Predictions of a model fitted to DFT for known or invented materials (not simulated directly)

trigonal SnAl₂Sr₃O₉ (P3̄m1, no. 164) | ML-r2SCAN | shear modulus G: 89 GPa
rhombohedral RhIrCo₄Sc₈ (R3̄m, no. 166) | ML-r2SCAN | shear modulus G: 51 GPa
trigonal GaInSb₄ (P3̄m1, no. 164) | ML-r2SCAN | shear modulus G: 15.9 GPa
monoclinic Y₆SiSe₅ (C2/m, no. 12) | ML-r2SCAN | shear modulus G: 46.5 GPa